All values below are estimates from a machine-learned model of what the named method would give, not calculations or measurements. Some random noise has been added.

Within ML-estimated r2SCAN, the best-site segregation energy (interface minus semiconductor interior) for substitutional Bi on the Si site at the plane of contact between amorphous SrO and SiGe(001) (remark: an idealized interface; a learned potential made the glass) comes to -0.36 eV.
For Li(110)/B-ended aluminium diboride-type TiB2(0001) with an amount of S equivalent to 1/4 ML between film and substrate (remark: not checked against measurements), the relaxed adhesion energy (work per area to split the interface, minimized over which surface keeps the impurity) expected from ML-estimated r2SCAN is 3.7 J/m².
The ML-estimated HSE06 data give the neutral complex binding energy for one Na atom in place of a host Si atom adjacent to an interstitial Cl atom in silicon as 2.5 eV.
Note on an extra Ru atom between lattice sites taken up by the Ge vacancy in SiGe: neutral-state binding energy with ML-estimated HSE06 is 3.44 eV.
Using ML-estimated HSE06, we find that the pair binding strength (energy by which the neutral pair lies below its separate neutral constituents) for substitutional Br on the S site immediately neighbouring a vacancy left by a missing S atom in monolayer WS2 is about 0.91 eV.
Density functional theory with ML-estimated r2SCAN puts the dopant segregation energy (best interface site relative to the semiconductor interior, negative if the interface is preferred) for an interface between amorphous Y2Zr2O7 and Si3Ge(001) containing As on a host lattice site (remark: an idealized interface; a learned potential made the glass) at -0.30 eV.
Method: ML-estimated HSE06; property: total vacancy-dopant binding energy; structure: a vacant site bordered by three Be and one Sn in substitutional positions in germanium (remark: all defects neutral); value: 2.6 eV.
ML-estimated r2SCAN predicts the bulk-to-interface transfer energy (dopant energy at the best interface site minus that in the semiconductor) for Zn on a host lattice site in the interfacial region of Pd/Si(111) (remark: an idealized interface) to be -1.34 eV.
For the work of adhesion (energy per area to part the interface into relaxed surfaces, leaving the impurity where the energy is lower) of an interface holding O at an areal density of 6.5 nm^-2 between TiN(001) and rock salt-type TaN(001) (remark: this method has passed no lab check, and failed one on pairs that react), ML-estimated r2SCAN+rVV10 yields 1.94 J/m2.
ML-estimated HSE06 puts the pair binding strength (energy by which the neutral pair lies below its separate neutral constituents) for interstitial Ag adjacent to substitutional Cd on the Zr site in zircon, ZrSiO4 at 5.8 eV.
